Task: estimate the ML-r2SCAN meta-GGA result for the (001) surface of Lu17MnTi6O36 (space group P1).
Answer: surface energy 1.32 J/m²

Q: What does ML-r2SCAN+rVV10 give for the (010) face of Cu2TlSiS4 (space group Pmn2_1, #31)?
A: The surface energy is 0.29 J/m².

Q: What does ML-DFT (PBEsol) give for the (10-10) surface of NPt (space group P-6m2)?
A: The surface energy is 1.24 J/m².

Q: What does ML-r2SCAN meta-GGA give for the (301) face of LuTi3Al8 (space group Im-3, #204)?
A: The surface energy is 1.63 J/m².

Q: What does ML-r2SCAN meta-GGA give for the (001) face of Nb10Cr14GaSn7H2 (space group Pmmm, #47)?
A: The surface energy is 1.63 J/m².

Q: What does ML-DFT (PBEsol) give for the (001) face of Bi2OsO6 (space group P-1, #2)?
A: The surface energy is 0.46 J/m².

Task: estimate the ML-r2SCAN meta-GGA result for the (01-12) face of Cu3SiSe3 (space group R-3, #148).
Answer: surface energy 0.23 J/m²

Task: estimate the ML-r2SCAN meta-GGA result for the (11-20) surface of Sc3GaO6 (space group R-3).
Answer: surface energy 1.58 J/m²

Q: What does ML-r2SCAN+rVV10 give for the (10-14) face of CsKCaPaSe4 (space group R-3m, #166)?
A: The surface energy is 0.44 J/m².

Q: What does ML-r2SCAN meta-GGA give for the (02-21) surface of BaCu6Sb2 (space group R32)?
A: The surface energy is 0.75 J/m².

Task: estimate the ML-r2SCAN+rVV10 result for the (010) face of Li6Ca16Ag3Rh6Au7 (space group Imm2, #44).
Answer: surface energy 0.79 J/m²

Task: estimate the ML-r2SCAN meta-GGA result for the (321) face of Ca3ThN3 (space group Pm-3m, #221).
Answer: surface energy 0.87 J/m²